ML-r2SCAN gives Ti₃Mn₂Cu (#123) a cohesive energy Ec including the spin-orbit interaction of 4.17 eV/atom.

ML-r2SCAN gives CaEuHfZrO₆ (#216) a cohesive energy Ec including the spin-orbit interaction of 6.80 eV/atom.

ML-r2SCAN predicts that Ti₃Ga₂Ir (#123) has a cohesive energy Ec including the spin-orbit interaction of 4.96 eV/atom.

ML-r2SCAN gives La₃ZrNbO₉ (#4) a cohesive energy Ec including the spin-orbit interaction of 7.10 eV/atom.

ML-r2SCAN gives Pr₅Zr₂Mn₄Zn₃Hg₃ (#12) a cohesive energy Ec including the spin-orbit interaction of 3.18 eV/atom.

ML-r2SCAN gives SrMg₂Ga (#63) a cohesive energy Ec including the spin-orbit interaction of 2.30 eV/atom.

ML-r2SCAN predicts that Ba8PdRu2Mg (P2/m) has a cohesive energy Ec including the spin-orbit interaction of 2.90 eV/atom.

ML-r2SCAN gives Zr6PdAu5 (C2/m) a cohesive energy Ec including the spin-orbit interaction of 5.22 eV/atom.

ML-r2SCAN predicts that P2H18C20N2O17 (P-1) has a cohesive energy Ec including the spin-orbit interaction of 4.99 eV/atom.

ML-r2SCAN gives ZrSc₉Cr₂As₁₂ (#143) a cohesive energy Ec including the spin-orbit interaction of 4.77 eV/atom.

ML-r²SCAN+rVV10 predicts that Cs₂HgSn₃Se₈ (#19) has a cohesive energy Ec including the spin-orbit interaction of 3.05 eV/atom.

ML-r2SCAN gives Y₂TiCu (#225) a cohesive energy Ec including the spin-orbit interaction of 4.14 eV/atom.

ML-r²SCAN+rVV10 predicts that Au₂InAsSe₄ (#1) has a cohesive energy Ec including the spin-orbit interaction of 3.13 eV/atom.

ML-r2SCAN gives LaYAl2Pt4 (P2) a cohesive energy Ec including the spin-orbit interaction of 5.65 eV/atom.

ML-r2SCAN gives Pt₂AuO (#123) a cohesive energy Ec including the spin-orbit interaction of 4.21 eV/atom.

ML-r²SCAN+rVV10 gives Ag₅GeTe₆ (#12) a cohesive energy Ec including the spin-orbit interaction of 2.82 eV/atom.

ML-r2SCAN gives BaNiPtRh₅ (#44) a cohesive energy Ec including the spin-orbit interaction of 4.85 eV/atom.

ML-r2SCAN predicts that Sr₂Ru₂Se₇ (#227) has a cohesive energy Ec including the spin-orbit interaction of 3.81 eV/atom.

ML-r2SCAN predicts that La2Pt3GaSi4 (P4mm) has a cohesive energy Ec including the spin-orbit interaction of 5.52 eV/atom.

ML-r2SCAN gives Y₂AlSi (#11) a cohesive energy Ec including the spin-orbit interaction of 4.82 eV/atom.

ML-r2SCAN gives Mg₆Ti₉Ge₂P₃Pd₅ (#11) a cohesive energy Ec including the spin-orbit interaction of 4.34 eV/atom.

ML-r2SCAN gives Al₄Zn₃Sn₉ (#166) a cohesive energy Ec including the spin-orbit interaction of 2.77 eV/atom.

ML-r2SCAN gives HfSc₄AlGa (#157) a cohesive energy Ec including the spin-orbit interaction of 4.37 eV/atom.

ML-r2SCAN predicts that Ge₂Ni₄AlSi₃ (#115) has a cohesive energy Ec including the spin-orbit interaction of 4.69 eV/atom.